A fitted model's guesses for possibly hypothetical materials (not simulated directly)

| crystal | space group | theory | average interband dielectric loss factor ε″ over the 800–2500 nm band |
|---|---|---|---|
| SrAu<sub>2</sub>BiSb | P2<sub>1</sub>/m, #11 | ML-r²SCAN+rVV10 | 24.1 |